Estimates, from a fitted model

For each compound: ML-estimated room-temperature thermal conductivity [W/(cm K)]; ML-estimated Young's modulus [GPa]
Cs<sub>2</sub>CdZrSe<sub>4</sub> is 0.0059, 23.3
Nb<sub>3.4</sub>Ti<sub>0.6</sub>SiTe<sub>4</sub> is 0.0112, 97
Sr<sub>0.1</sub>Eu<sub>0.9</sub>Cu<sub>1.75</sub>P<sub>2</sub> is 0.059, 112
RbBaFe<sub>3</sub>O<sub>6</sub> is 0.0270, 87
Zr<sub>0.24</sub>V<sub>0.76</sub>CoSb is 0.0439, 170
In3AsSe3 (space group R3m) is 0.0154, 40.3
BaBi<sub>2</sub>GeSe<sub>6</sub> is 0.00397, 43.3
AgAl<sub>0.5</sub>Ga<sub>0.5</sub>Te<sub>2</sub> is 0.0107, 47.5
Rb<sub>3</sub>Eu<sub>2</sub>B<sub>3</sub>O<sub>9</sub> is 0.0347, 71
Cs<sub>3</sub>Sc<sub>2</sub>I<sub>6</sub>Cl<sub>3</sub> is 0.0050, 20.8
Ca4GeAg2 is 0.169, 44.1
Mg<sub>0.33</sub>Tm<sub>0.001</sub>Mo<sub>1.669</sub>O<sub>4</sub> (space group C2/m) is 0.0460, 189
CsRu<sub>2</sub>P<sub>2</sub> is 0.115, 86
K<sub>0.94</sub>Cs<sub>0.06</sub>BiTe<sub>2</sub> is 0.0067, 38.8
Ce<sub>5</sub>Sb<sub>3</sub> is 0.0175, 76
Tl<sub>2</sub>Zn<sub>2</sub>SiHgS<sub>6</sub> is 0.00478, 45.4